These calculated values have been blurred a little, so none is exact

Calculations on a potassium–magnesium defect pair (K_i–Mg_Si) in low quartz (silicon(IV) oxide) with approximate DFT-HSE06 (remark: the host may rearrange around Mg_Si(0)) yield a binding energy (positive if bound) for neutral pair from neutral constituents of 7.03 eV.